Estimates for ideal, clean interfaces

compound, method, remark, result
I4/m Nb5Te4(100) on Fm-3m Pb(110), ML-predicted r²SCAN+rVV10, -, work of interfacial separation 0.47 J m⁻²
I4/mcm Nb5Si3(100) on P4/nmm InBi(001), ML-predicted r²SCAN+rVV10, -, work of interfacial separation 2.33 J m⁻²
Cd(0001)/MnP-type PdSi(011) interface, ML-predicted r²SCAN+rVV10, "this method has passed no lab check, and failed one on pairs that react", work of separation (WoS) 1.58 J m⁻²
Nb6C5(11-1) on top of Ru(10-11), ML-predicted r²SCAN+rVV10, -, work of interfacial separation 4.36 J m⁻²
TiB2(0001) on top of MgO(100), ML-predicted r²SCAN+rVV10, this method failed a lab check: work of separation, work of interfacial separation 1.07 J m⁻²
CuAu3(111) on top of TaN(10-10) (P-6m2), ML-predicted r²SCAN+rVV10, -, work of interfacial separation 1.24 J m⁻²
MgPd(111) on top of GaP(111)B, ML-predicted r²SCAN+rVV10, this method failed a lab check: work of separation, work of interfacial separation 2.42 J m⁻²
I4/mmm TiGa3(101) on Fm-3m Pd(111), ML-predicted r²SCAN+rVV10, -, work of interfacial separation 4.11 J m⁻²